Surrogate-model predictions

4H-SiC, Sb substituting for C next to substitutional Sc on the C sublattice by ML-estimated HSE06 (remark: shallow levels aren't counted) -> (+1/0) level measured from the valence band maximum 1.56 eV
θ-Al2O3, Nb_Al substitution next to a vacant oxygen site by ML-HSE06 (remark: shallow levels aren't counted) -> energy of the +2/+1 transition above the valence band top 2.96 eV
2H-WS2 [P63/mmc], Zn substituting for W next to a W_i interstitial by ML-predicted HSE06 (remark: shallow levels aren't counted) -> position of the 0/-1 level above the VBM 0.55 eV
hexagonal La2O3, N at an O site beside an In atom occupying a La site by ML-estimated HSE06 (remark: shallow levels aren't counted) -> ε(0/-1) referenced to the valence band edge 2.26 eV
α-quartz SiO2, extra, interstitial carbon atom beside gallium in place of one silicon atom by estimated HSE06 (remark: shallow levels aren't counted) -> -1/-3 thermodynamic level (from VBM) 6.53 eV
tetragonal SrTiO3, nearest-neighbor pair of a S_O substitution and a hafnium atom occupying a strontium site by surrogate HSE06 (remark: shallow levels aren't counted) -> (+6/+4) level measured from the valence band maximum 1.21 eV
zinc-blende ZnS [F-43m], Cl occupying one S site in the first coordination shell of the W_Zn substitutional defect by ML-predicted HSE06 (remark: shallow levels aren't counted) -> E(+1/0) − E_VBM 2.48 eV
bixbyite In2O3 [Ia-3], complex of a Nb atom occupying an In site and S at an O site by ML-predicted HSE06 (remark: shallow levels aren't counted) -> +4/+2 level, VBM-referenced 1.01 eV
MgO [Fm-3m], V_Mg-Cr_i pair by ML-predicted HSE06 (remark: shallow levels aren't counted) -> ε(0/-1) referenced to the valence band edge 4.27 eV
bixbyite Y2O3, Cd_Y-Sn_Y pair by ML-predicted HSE06 (remark: shallow levels aren't counted) -> transition level above valence band (+1/0) 0.88 eV
monoclinic HfO2, Be occupying one Hf site paired with one Ba atom in place of a host Hf atom at nearest-neighbour distance by ML-HSE06 (remark: shallow levels aren't counted) -> ε(-2/-3) above the valence band maximum 2.67 eV
β-Ga2O3 [C2/m], Zr on Ga's site next to interstitial F by surrogate HSE06 (remark: shallow levels aren't counted) -> transition level above valence band (+1/0) 0.83 eV
diamond cubic Si, Lu-on-Si substitution and a single Al atom replacing Si on neighbouring sites by ML-estimated HSE06 (remark: shallow levels aren't counted) -> energy of the 0/-1 transition above the valence band top 0.94 eV
monoclinic ZrO2, Sc on the Zr site next to a V_Zr vacancy by ML-predicted HSE06 (remark: shallow levels aren't counted) -> transition level above valence band (-1/-2) 2.14 eV
HfZrO4 [Pc], extra, interstitial cobalt atom beside lanthanum substituting for zirconium, an ordered alloy by ML-HSE06 (remark: shallow levels aren't counted) -> transition level above valence band (-1/-2) 4.99 eV
SiGe, ordered as zinc blende (the real alloy is random), complex of Au substituting for Si and a B atom occupying a Si site by surrogate HSE06 (remark: shallow levels aren't counted) -> transition level above valence band (0/-1) 0.19 eV
w-AlN, Si on N's site next to Zn on Al's site by estimated HSE06 (remark: shallow levels aren't counted) -> energy of the +4/+3 transition above the valence band top 0.91 eV